Estimated by a model fitted to DFT

At the estimated r²SCAN+rVV10 level, the YOF(0001)/GeSe(100) interface shows a W_sep of 0.31 J/m^2.

According to estimated r²SCAN+rVV10, P6/mmm ZrB2(0001) on P6/mmm LaCu2(10-11) has a W_sep of 4.07 J/m^2.